Estimates, from a fitted model

ML-estimated elastic constant C11 [gigapascals]:
Mg₀.₉₉Mn₀.₀₁O₂H₂: 159
BaRbF₃: 71
MnAlCu₁.₉₂Si₀.₀₈ (Fm-3m, no. 225): 140
Mg₁₃K (Fm-3c, no. 226): 59
BiKCs₂Br₆: 28.7
Os₃Sb₇: 233
Ni₂Na₃BF₁₀: 93
Y₃GeI₅: 49.2
Ru₀.₂₉Au₀.₇₁: 248
Al₂Mg₃Eu₄Ge₃O₁₈: 238
PbSSe: 71
Sc₄Ba₃O₉: 234
Ni₃Ge₀.₀₄Al₀.₈₈Ta₀.₀₈: 236
Tl₃Te₃As: 27.4
NaSbS₃ (R3c, no. 161): 39.9
BaMn3Te4: 55